Compound; Symmetry; Functional; Remark; Result
C16H28Sr2O16S2; #2; ML-r2SCAN+rVV10; -; E_form -0.8 eV atom⁻¹
Ge0.47Ti0.42La0.11OxNy glass (N/(N+O) = 0.22); -; ML-r²SCAN; a learned potential made the glass; estimated band gap Eg including band-tail states 2.4 eV